Estimates, from a fitted model

# ML-estimated thermal conductivity [W/(cm K)]; ML-estimated heat of formation [eV/atom]
K3Rb6NbTe4S3 0.0056, -1.20
Ni0.32Mn0.68Fe2O4 0.062, -1.75
Sr1.9Nd0.1PrCu3B6.92 (Pmmm, No. 47) 0.19, -0.33
HoCsTe2 (I-42d, No. 122) 0.012, -1.58
TiCoN 0.12, -1.14
InB2SbO7 0.055, -2.20
Mo5O4 0.11, -1.21
dibromine pentoxide 0.022, 0.03
EuKP 0.019, -0.99
BaKCl3 0.012, -2.67
RuBrO 0.080, -0.80
BaNi1.4Co0.6As2 0.13, -0.70
Ca2SiTe4 (P21/m, No. 11) 0.010, -1.09
MgSrSiO4 0.023, -3.34
CoH4Rb 0.022, -0.16
Ba14P6S3Te2 0.0069, -1.59
CeOBi0.08Sb0.92Se2 (P4/nmm, No. 129) 0.0073, -1.78
CdH4SeO6 0.014, -1.06
SnCdLi (F-43m, No. 216) 0.41, -0.24
BaSrSi0.99Ge0.01S4 0.010, -1.88
Cs2SIr0.1O3.9 0.009, -2.01
SnSrCs2Se4 0.0059, -1.36
Cd2Ge 0.12, 0.01
CoZrAs 0.078, -0.93